Predictions of a model fitted to DFT for materials that may not exist:

crystal  symmetry  case  method  remark  result
monoclinic yttrium pyrogermanate  P2_1/m, no. 11  -  ML-r2SCAN  -  mean lattice thermal conductivity with one isotope of each element at 300 K by the Boltzmann equation in r2SCAN 6.1 W/(m K)
AlSb/InAs0.0625P0.4375Sb0.5 on InP(001)  -  -  ML-HSE06 + SOC  this method failed a lab check  electron barrier from the first layer into the second -0.55 eV
tetragonal BiCu2LaO2Se2  P4mm, no. 99  N replacing O (N(O))  ML-r²SCAN with HSE06 band edges  further charges may be stable  transition level above valence band (+1/0) 0.07 eV
Te  P3121  Al on Te's site  ML-HSE06  further charges may be stable  transition level above valence band (0/-1) 0.05 eV
orthorhombic PbFeF5 (lead iron fluoride)  P2_12_12_1, no. 19  (100) surface  ML-r2SCAN  -  ionization energy 7.61 eV
rhombohedral TbMg11Ge3 (terbium magnesium germanide)  R3m, no. 160  (01-12) surface  ML-r2SCAN  -  surface energy 0.71 J/m2
monoclinic YV3O9 (yttrium vanadium oxide)  P2_1/m, no. 11  Si replacing vanadium (Si(V))  ML-HSE06  further charges may be stable  transition level above valence band (0/-1) 1.44 eV
Na2BaCoV2O8  P-3  -  ML-r²SCAN+U  -  shear modulus 36.8 GPa
ZnMn4O8  Pm  -  ML-r²SCAN+U and HSE06  -  static dielectric constant 12.7
monoclinic Al3Si (aluminum silicide)  P2/c, no. 13  (010) surface  ML-r2SCAN  -  surface energy 0.88 J/m2
trigonal Rb2Ca7Mo12O32 (rubidium calcium molybdenum oxide)  P-3m1, no. 164  -  ML-r2SCAN  -  shear modulus 54 GPa
HfB2 on GaN(10-10)  -  -  ML-r2SCAN  -  interface energy 1.57 J/m²